Surrogate-model predictions

Formula  Space group  Case  Theory  Result
α-quartz SiO2  -  As at a site normally held by O as a nearest neighbour of a single Li interstitial  surrogate HSE06  binding energy for E_F pinned at mid-gap 1.52 eV
InGaZnO4  P2/m  complex of the Be_In substitutional defect and O occupying one Ga site at nearest-neighbour separation, an ordered alloy  ML-estimated HSE06  binding energy for E_F pinned at the conduction band's bottom 0.1 eV
bixbyite Sc2O3  -  Ta_Sc-Cr_i complex  estimated HSE06  pair binding energy at total charge +2 0.6 eV
fluorite CaF2  -  complex of the H interstitial and one Y atom in place of a host Ca atom at nearest-neighbour separation  ML-estimated HSE06  binding energy (positive if they attract) (Y_Ca(+1) + H_i(+1) → Y_Ca–H_i(+2)) -0.4 eV
sinoite (Si2N2O)  -  interstitial H adjacent to Nb occupying one Si site  estimated HSE06  binding energy (positive if they attract) (Fermi level at the valence band's top) -0.46 eV
β-Ga2O3  -  P on Ga's site next to interstitial Mn  ML-predicted HSE06  binding energy for E_F pinned at the conduction band's bottom 0.84 eV
bixbyite In2O3  Ia-3  nearest-neighbor pair of an extra, interstitial N atom and a Be_In substitution  ML-estimated HSE06  energy released by the reaction Be_In(-1) + N_i(+2) → Be_In–N_i(+1) 2.26 eV
α-Al2O3  -  nearest-neighbour pair of one Cu atom in an interstitial position and the La-on-Al substitution  ML-HSE06  complex binding energy for total charge -1 0.76 eV